# Properties predicted by machine learning for possibly hypothetical materials

Calculations on a rock-salt TbTe(100) contact on cubic InAs(110) with ML-r2SCAN+rVV10 with HSE06 band edges (remark: this method failed a lab check; 4f levels left out) yield an electron injection barrier of -0.4 eV.
Calculations on a tetragonal Pt3Ge(101) contact on cubic SiGe(110) with ML-r2SCAN+rVV10 with HSE06 band edges (remark: this method failed a lab check) yield an electron injection barrier of 0.8 eV.
Calculations on I41md TaAs(001) on Fm-3m LaP(100) with ML-r2SCAN+rVV10 with HSE06 band edges (remark: this method failed a lab check) yield an electron injection barrier of -0.4 eV.
Calculations on Pm-3m MgPd(110) on F-43m GaAs(110) with ML-r2SCAN+rVV10 with HSE06 band edges (remark: this method failed a lab check) yield an electron injection barrier of 0.7 eV.
With ML-r2SCAN+rVV10 with HSE06 band edges, we obtain for a hexagonal NbAu2(11-20) contact on orthorhombic CsS(101) (remark: this method failed a lab check) an electron injection barrier of 1.4 eV.
With ML-r2SCAN+rVV10 with HSE06 band edges, we obtain for a hexagonal Ta3AlC2(0001) contact on grossite CaAl4O7(110), coincidence cell 2 (remark: this method failed a lab check) an electron injection barrier of 1.5 eV.
With ML-r2SCAN+rVV10 with HSE06 band edges, we obtain for an α-MoB(001) contact on cubic SrO(100) (remark: this method failed a lab check) an electron injection barrier of 2.1 eV.
Calculations on a fcc Co(100) contact on trigonal CaMg2N2(0001) with ML-r2SCAN+rVV10 with HSE06 band edges (remark: this method failed a lab check) yield an electron injection barrier of 2.1 eV.
With ML-r2SCAN+rVV10 with HSE06 band edges, we obtain for a hexagonal Tc(10-10) contact on rock-salt MgO(100) (remark: this method failed a lab check) an electron injection barrier of 3.1 eV.
Calculations on a L12 ThRh3(110) contact on trigonal Si3N4(10-10) with ML-r2SCAN+rVV10 with HSE06 band edges (remark: this method failed a lab check) yield an electron injection barrier of 4.1 eV.
With ML-r2SCAN+rVV10 with HSE06 band edges, we obtain for Fd-3m ScNi2(100) on Pnma GaO2H(100) (remark: this method failed a lab check) an electron injection barrier of 0.5 eV.
With ML-r2SCAN+rVV10 with HSE06 band edges, we obtain for a C15 YNi2(111) contact on tetragonal Si3Ge(112) [diamond structure (110)] (remark: this method failed a lab check) an electron injection barrier of 0.5 eV.
With ML-r2SCAN+rVV10 with HSE06 band edges, we obtain for a marcasite-type CuSe2(010) contact on zinc-blende ZnTe(100) (remark: this method failed a lab check) an electron injection barrier of 2.0 eV.
With ML-r2SCAN+rVV10 with HSE06 band edges, we obtain for a bcc K(110) contact on orthorhombic RuAs2(001) (remark: this method failed a lab check) an electron injection barrier of 0.7 eV.
With ML-r2SCAN+rVV10 with HSE06 band edges, we obtain for an orthorhombic CuTe(001) contact on monoclinic GaTe(20-1) (remark: this method failed a lab check) an electron injection barrier of 1.2 eV.
With ML-r2SCAN+rVV10 with HSE06 band edges, we obtain for C2/m NbAs2(10-1) on P63/mmc BaAgP(10-10) (remark: this method failed a lab check) an electron injection barrier of 0.8 eV.
With ML-r2SCAN+rVV10 with HSE06 band edges, we obtain for a tetragonal MoSi2(001) contact on hexagonal CdSe(11-20) (remark: this method failed a lab check) an electron injection barrier of -0.1 eV.
With ML-r2SCAN+rVV10 with HSE06 band edges, we obtain for Pm-3m LaPb3(110) on P-31m SrAs2O6(11-20) (remark: this method failed a lab check) an electron injection barrier of 1.3 eV.
With ML-r2SCAN+rVV10 with HSE06 band edges, we obtain for a cubic Ir(111) contact on tetragonal Zr3GeO8(101) (remark: this method failed a lab check) an electron injection barrier of 2.6 eV.
With ML-r2SCAN+rVV10 with HSE06 band edges, we obtain for a cubic BaNbO3(100) contact on cubic ZnS(110) (remark: this method failed a lab check) an electron injection barrier of 0.6 eV.
With ML-r2SCAN+rVV10 with HSE06 band edges, we obtain for a C15 YPt2(100) contact on half-Heusler VFeSb(110) (remark: this method failed a lab check) an electron injection barrier of 0.7 eV.
Calculations on a trigonal PtSe2(0001) contact on monoclinic Ta2O5(100) with ML-r2SCAN+rVV10 with HSE06 band edges (remark: this method failed a lab check) yield an electron injection barrier of 0.9 eV.
Calculations on a cubic NiMnSb(110) contact on trigonal InSiTe3(0001) with ML-r2SCAN+rVV10 with HSE06 band edges (remark: this method failed a lab check) yield an electron injection barrier of 0.1 eV.
With ML-r2SCAN+rVV10 with HSE06 band edges, we obtain for a tetragonal MoSi2(001) contact on trigonal BaMg2Sb2(10-11) (remark: this method failed a lab check) an electron injection barrier of 0.6 eV.